Machine-learning estimates, not calculations

* tetragonal Ti3Ge(101)/orthorhombic ZrSi(001) junction: surrogate r2SCAN+rVV10 work of separation 3.65 J m⁻²
* tetragonal ZrSiS(001)/cubic ScF3(100) junction: surrogate r2SCAN+rVV10 (remark: this method failed a lab check: work of separation) work of separation 0.61 J m⁻²
* Cmcm AgCuS(010) on Fm-3m NaCl(100): surrogate r2SCAN+rVV10 work of separation 0.24 J m⁻²
* Ima2 Ca2Al2O5(010) on R-3c PrAlO3(10-14): surrogate r2SCAN+rVV10 work of separation 2.69 J m⁻²